crystal & theory & remark & work of separation [J/m²] \\
\hline
CuPd(110) on ScN(001) (rock salt structure) & ML-r2SCAN+rVV10 & this method failed a lab check & 1.93 \\